At the ML-r²SCAN+SOC level, Li9CrMo2O12F3 in P-1 shows a valence spin splitting of 0.00 meV.
At the ML-r²SCAN+SOC level, tetragonal Na<sub>2</sub>OsO<sub>6</sub>H<sub>4</sub> in I4/mmm, no. 139 shows a valence spin splitting of 0.00 meV.
At the ML-r²SCAN+SOC level, tetragonal CdK<sub>2</sub>Rb<sub>2</sub>Sb<sub>2</sub> in I4<sub>1</sub>/a, no. 88 shows a valence spin splitting of 0.00 meV.
According to ML-r²SCAN+SOC, rhombohedral Sr<sub>3</sub>Se<sub>2</sub>Br<sub>2</sub> in R-3m, no. 166 has a valence spin splitting of 0.00 meV.
At the ML-r²SCAN+SOC level, B22H22Br2S2 in P-1 shows a valence spin splitting of 0.00 meV.
At the ML-r²SCAN+SOC level, rhombohedral SrPtB<sub>2</sub>O<sub>6</sub> in R-3, no. 148 shows a valence spin splitting of 0.00 meV.
At the ML-r²SCAN+SOC level, (V12H10O4As2)Cl2 in C2 shows a valence spin splitting of 4.40 meV.
At the ML-r²SCAN+SOC level, orthorhombic Ti<sub>2</sub>ScBiSr<sub>2</sub>O<sub>9</sub> in Cmmm, no. 65 shows a valence spin splitting of 0.00 meV.